Q: What does ML-r2SCAN+U give for rhombohedral LiCrO2 (lithium chromium oxide) (R-3m) (300 K)?
A: The monoisotopic lattice thermal conductivity is 16.5 W/(m K).

Task: estimate the ML-r2SCAN+rVV10 result for tetragonal ordered AgIn0.5Al0.5Te2 (I-4).
Answer: lattice contribution to the thermal conductivity at 300 K (directional average, single isotope per element, r2SCAN + BTE) 1.44 W/(m K)

Q: What does ML-r²SCAN give for orthorhombic Sc2NiS4 (Imma) (300 K)?
A: The monoisotopic lattice thermal conductivity is 7.3 W/(m K).

Q: What does ML-r²SCAN give for PoTi2Pd4Sb4 (I-42m) (at 300 K)?
A: The monoisotopic lattice thermal conductivity is 5.5 W/(m K).

Q: What does ML-r²SCAN give for Ca2RuP4 (P21/c) (at 300 K)?
A: The monoisotopic lattice thermal conductivity is 4.1 W/(m K).

Task: estimate the ML-r²SCAN result for CaTb3BO5F4 (P21/c) (at 300 K).
Answer: monoisotopic lattice thermal conductivity 2.16 W/(m K)

Q: What does ML-r2SCAN+rVV10 give for orthorhombic TaCs3Se4 (Pnma) (300 K)?
A: The monoisotopic lattice thermal conductivity is 0.246 W/(m K).

Task: estimate the ML-r²SCAN result for hexagonal ordered La3GaCuTe3.5S3.5 (P63) (300 K).
Answer: monoisotopic lattice thermal conductivity 0.91 W/(m K)

Task: estimate the ML-r2SCAN+rVV10 result for triclinic Pb4GaCr7O16 (P-1).
Answer: lattice contribution to the thermal conductivity at 300 K (directional average, single isotope per element, r2SCAN + BTE) 6.1 W/(m K)

Q: What does ML-r2SCAN+rVV10 give for rhombohedral SnAl3NaP4 (R3m) (temperature: 300)?
A: The lattice contribution to the thermal conductivity at 300 K (directional average, single isotope per element, r2SCAN + BTE) is 10.8 W/(m K).

Task: estimate the ML-r2SCAN+rVV10 result for Ba4Mg2Te3S3 (C2/c).
Answer: lattice contribution to the thermal conductivity at 300 K (directional average, single isotope per element, r2SCAN + BTE) 1.36 W/(m K)

Q: What does ML-r2SCAN+rVV10 give for tetragonal AlBa3O4F (I4/mcm) (temperature: 300)?
A: The lattice contribution to the thermal conductivity at 300 K (directional average, single isotope per element, r2SCAN + BTE) is 1.56 W/(m K).

Q: What does ML-r²SCAN give for cubic Ca2CdS4 (Fd-3m)?
A: The lattice contribution to the thermal conductivity at 300 K (directional average, single isotope per element, r2SCAN + BTE) is 5.0 W/(m K).

Task: estimate the ML-r2SCAN+rVV10 result for Ra3As2O (Pbam) (at 300 K).
Answer: monoisotopic lattice thermal conductivity 1.06 W/(m K)

Task: estimate the ML-r2SCAN+rVV10 result for monoclinic NbI3H (C2/m).
Answer: lattice contribution to the thermal conductivity at 300 K (directional average, single isotope per element, r2SCAN + BTE) 2.69 W/(m K)

Q: What does ML-r2SCAN+rVV10 give for tetragonal ordered MgSn0.5Si0.5As2 (I-4)?
A: The lattice contribution to the thermal conductivity at 300 K (directional average, single isotope per element, r2SCAN + BTE) is 13.8 W/(m K).

Task: estimate the ML-r²SCAN result for rhombohedral TaFrSr3O6 (R-3c) (300 K).
Answer: monoisotopic lattice thermal conductivity 2.56 W/(m K)

Task: estimate the ML-r2SCAN+rVV10 result for cubic Ca3AsCl3 (Pm-3m) (300 K).
Answer: monoisotopic lattice thermal conductivity 4.3 W/(m K)

Q: What does ML-r²SCAN give for triclinic C12H14N2OS (P-1)?
A: The lattice contribution to the thermal conductivity at 300 K (directional average, single isotope per element, r2SCAN + BTE) is 1.56 W/(m K).

Task: estimate the ML-r²SCAN result for hurlbutite (CaBe2P2O8) (300 K).
Answer: monoisotopic lattice thermal conductivity 4.3 W/(m K)

Task: estimate the ML-r2SCAN+U result for Fe2SiSe4 (R-3) (at 300 K).
Answer: monoisotopic lattice thermal conductivity 1.86 W/(m K)

Task: estimate the ML-r²SCAN result for monoclinic PaMg5N5 (C2/m).
Answer: lattice contribution to the thermal conductivity at 300 K (directional average, single isotope per element, r2SCAN + BTE) 7.5 W/(m K)

Task: estimate the ML-r²SCAN result for monoclinic ordered Zn0.75Cd0.25Te0.25S0.75 (P21) (300 K).
Answer: monoisotopic lattice thermal conductivity 8.1 W/(m K)

Q: What does ML-r²SCAN give for Na4Y3InSi8O24 (P2)?
A: The lattice contribution to the thermal conductivity at 300 K (directional average, single isotope per element, r2SCAN + BTE) is 2.46 W/(m K).